Machine-learning estimates, not calculations

- monoclinic hafnium oxide [P2<sub>1</sub>/c], complex formed by a Mn dopant on a Hf site and an Y dopant on a Hf site: ML-HSE06 hybrid DFT binding energy (positive if they attract) (Mn_Hf(0) + Y_Hf(-1) → Mn_Hf–Y_Hf(-1)) 0.16 eV
- monoclinic ZrO2 [P21/c], In on Zr's site next to La on Zr's site: ML-HSE06 hybrid DFT binding energy (positive if they attract) (In_Zr(0) + La_Zr(0) → In_Zr–La_Zr(0)) 1.27 eV
- wurtzite gallium nitride, complex formed by a B dopant on a Ga site and an interstitial Cr atom: estimated HSE06 hybrid DFT binding energy (positive if they attract) (B_Ga(0) + Cr_i(0) → B_Ga–Cr_i(0)) 1.29 eV
- 3C-silicon carbide [F-43m], complex formed by a Cu dopant on a C site and a Se dopant on a C site: estimated HSE06 hybrid DFT binding energy (positive if they attract) (Fermi level at mid-gap) 1.03 eV
- alpha-quartz silica [P3<sub>2</sub>21], complex formed by a Cd dopant on a Si site and a Ge dopant on a Si site: surrogate HSE06 hybrid DFT binding energy (positive if they attract) (between neutral defects) 0.27 eV
- diamond cubic Si [Fd-3m], Pd on Si's site next to a vacancy of Si: ML-predicted HSE06 hybrid DFT binding energy (positive if they attract) (Pd_Si(0) + v_Si(-1) → Pd_Si–v_Si(-1)) 3.07 eV
- α-alumina, complex formed by a W dopant on an Al site and an interstitial Fe atom: estimated HSE06 hybrid DFT binding energy (positive if they attract) (between neutral defects) 1.15 eV